ML-DFT-r2SCAN predicts that NbCuRb₂Te₄(0 0 1) surface (C2, #5) has an E_vac − E_VBM of 4.22 eV.
ML-DFT-r2SCAN predicts that crystalline Mo₃Ti deposited on a-ZrO₂, with 4.5 interfacial O atoms per nm² (remark: a learned potential made the glass; this method failed a lab check) has a gate electrode EWF of 3.98 eV.
ML-GW (G0W0 from r2SCAN) gives RhCu₂O₂F (Cmcm, #63) an estimated VBM–CBM gap of 1.33 eV.
ML-PBEsol + spin-orbit coupling gives PtNiMg₂Ca₂ (Pm, #6) a resistivity ρ at 300 K of 17.9 μΩ·cm.
ML-DFT-r2SCAN predicts that Al₃Co₉Ti₄ (P4/mmm, #123) has an estimated VBM–CBM gap of 0.00 eV.
ML-r2SCANh predicts that ZnAg₂GeSe₄ (I4̄, #82) (remark: without LO-TO splitting) has a maximum zone-center phonon frequency (no LO-TO splitting) of 267 1/cm.
ML-r2SCAN+U gives Na2Li3CoO4 (Pnnm) an estimated VBM–CBM gap of 1.90 eV.
ML-DFT-r2SCAN gives Ir₂Pr₂Tl (Immm, #71) (remark: 4f levels left out) an estimated VBM–CBM gap of 0.00 eV.
an ML model of a dielectric-dependent hybrid + spin-orbit coupling gives the LaAl₀.₇₅In₀.₂₅O₃/SrSn₀.₅Ge₀.₅O₃ heterojunction (substrate: NaTa₀.₅Sb₀.₅O₃(001)) (remark: this method failed a lab check) a conduction band lineup (SrSn₀.₅Ge₀.₅O₃ measured from LaAl₀.₇₅In₀.₂₅O₃) of -2.90 eV.
ML-DFT-r2SCAN predicts that Ni₆In₄Mg₃LaSr₇ (F4̄3m, #216) has a shear modulus of elasticity of 22.4 GPa.
ML-r2SCAN+rVV10 with HSE06 band edges gives a Pd₂B (101)/hexagonal Si₃N₄ (101̄0) Schottky contact (remark: this method failed a lab check) an n-type SBH of 4.13 eV.
ML-DFT-r2SCAN predicts that La2ZrZn8Mo (Pm) has an intraband plasma frequency of 2.32 eV.